{"compound": "Au8Pt2Hg4La3Ca", "space_group": "No. 160", "method": "ML-DFT-r2SCAN", "ε″(633 nm)": 12.8}